Estimates for ideal, clean interfaces

Co2Si-structured dinickel silicide (101) covered by iron(110) was studied in ML-estimated r2SCAN+rVV10 (remark: this method has passed no lab check, and failed one on pairs that react), where its ideal work of separation (W_sep) equals 4.6 J/m².
Within ML-estimated r2SCAN+rVV10, P63/mmc Nb2GaC(0001) on P31c Si3N4(10-10) (remark: this method failed a lab check: work of separation) is found to have a separation work of 3.57 J/m².
LaPd3(111) [Pm-3m]/tantalum dioxide (110) [P42/mnm] was studied in ML-estimated r2SCAN+rVV10, where its separation work equals 1.78 J/m².
Within ML-estimated r2SCAN+rVV10, Fm-3m NdSe(100) on Fd-3m LaMg2(100) is found to have a separation work of 1.23 J/m².
R-3 MgTiO3(01-12) on Fm-3m Na2O(110) was studied in ML-estimated r2SCAN+rVV10, where its separation work equals 1.23 J/m².
RbDyO2(0001) [R-3m]/lithium telluride (111) [Fm-3m] was studied in ML-estimated r2SCAN+rVV10, where its separation work equals 0.27 J/m².
Within ML-estimated r2SCAN+rVV10, titanium dioxide (110) (rutile type) covered by CuAu(101) (remark: this method failed a lab check: a work of adhesion's change between two substrates) is found to have an ideal work of separation (W_sep) of 0.98 J/m².
Within ML-estimated r2SCAN+rVV10, zinc tungstate (110) [P2/c]/potassium phosphide (10-10) [P63/mmc] is found to have a separation work of 0.9 J/m².
Within ML-estimated r2SCAN+rVV10, I4/mmm La2BiO2(103) on C2/m TiO(001) is found to have a separation work of 1.93 J/m².
Within ML-estimated r2SCAN+rVV10, tantalum dioxide (110) [P42/mnm]/ZrRh3(111) [Pm-3m] is found to have a separation work of 2.33 J/m².
Ba2ZnSb2(110) [Ibam]/copper indium oxide (01-12) [R-3m] was studied in ML-estimated r2SCAN+rVV10, where its separation work equals 0.68 J/m².
Within ML-estimated r2SCAN+rVV10, cobalt distannide (101) [I4/mcm]/titanium(10-10) [P63/mmc] is found to have a separation work of 3.26 J/m².
HfSiS(001) [P4/nmm]/potassium hexachlorostannate (100) [Fm-3m] was studied in ML-estimated r2SCAN+rVV10 (remark: this method failed a lab check: work of separation), where its separation work equals 0.21 J/m².
Within ML-estimated r2SCAN+rVV10, copper zinc silicon sulfide (010) [Pmn21]/barium germanate (001) [P212121] is found to have a separation work of 0.45 J/m².
Within ML-estimated r2SCAN+rVV10, tungsten(111) [Im-3m]/VIr3(100) [Pm-3m] is found to have a separation work of 5.68 J/m².
Within ML-estimated r2SCAN+rVV10, ZrNi3(0001) [P63/mmc]/VIr3(111) [Pm-3m] is found to have a separation work of 5.69 J/m².
C2/m GaTe(20-1) on Fdd2 Ba3P4(110) was studied in ML-estimated r2SCAN+rVV10, where its separation work equals 0.38 J/m².
Within ML-estimated r2SCAN+rVV10, molybdenum(100) [Im-3m]/Cs2Se3(010) [Cmc21] (remark: this method failed a lab check: work of separation) is found to have a separation work of 2.09 J/m².
Within ML-estimated r2SCAN+rVV10, CuAu3(110) [Pm-3m]/bismuth ferrite (11-20) [R3c] (remark: this method failed a lab check: work of separation) is found to have a separation work of 1.51 J/m².
P4/mmm MnIr(112) on P-421c Pd4Se(100) was studied in ML-estimated r2SCAN+rVV10, where its separation work equals 3.97 J/m².
Fm-3m Ir(111) on Pm-3m SrHg(100) was studied in ML-estimated r2SCAN+rVV10, where its separation work equals 2.96 J/m².
Within ML-estimated r2SCAN+rVV10, copper cadmium germanium selenide (001) [I-42m]/beryllium telluride (100) [F-43m] is found to have a separation work of 0.88 J/m².
Within ML-estimated r2SCAN+rVV10, divanadium carbide (010) [Pbcn]/aluminum nitride (10-10) [P63mc] (remark: this method failed a lab check: work of separation) is found to have a separation work of 3.61 J/m².
Fm-3m ThSe(100) on Pnma AlO2H(100) was studied in ML-estimated r2SCAN+rVV10 (remark: this method failed a lab check: work of separation), where its separation work equals 0.83 J/m².